Crystal	Symmetry	Theory	Conduction spin splitting coefficient α [eV Å]
Li4YIn3O8	#166	ML-r2SCAN with spin–orbit coupling	0.0000
BaGe2Br6	#12	ML-r2SCAN with spin–orbit coupling	0.0000
Sr2Mg2P3	#12	ML-r2SCAN with spin–orbit coupling	0.0000
YSTe	#62	ML-r2SCAN with spin–orbit coupling	0.0000
Lu16Zr15PO55N	#6	ML-r2SCAN with spin–orbit coupling	0.0469
RbAlH4	#141	ML-r2SCAN with spin–orbit coupling	0.0000
RbLa2AgSe4	#63	ML-r2SCAN with spin–orbit coupling	0.0000
C5H6Br2N2	#64	ML-r2SCAN with spin–orbit coupling	0.0000
Sr29La2O32	Cmmm	ML-r2SCAN with spin–orbit coupling	0.0000
Hf4TeO10	#2	ML-r2SCAN with spin–orbit coupling	0.0000
ErTl6Po3BPt6O21	#3	ML-r2SCAN with spin–orbit coupling	0.2652
Ag2PbCeSe4	#10	ML-r2SCAN with spin–orbit coupling	0.0000
C22H28N6O8Sr	#2	ML-r2SCAN with spin–orbit coupling	0.0000
KCaRhF6	#74	ML-r2SCAN with spin–orbit coupling	0.0000
C28H28Ga2O4	#74	ML-r2SCAN with spin–orbit coupling	0.0000
ordered Rb0.5Na0.5YBr4	#10	ML-r2SCAN with spin–orbit coupling	0.0000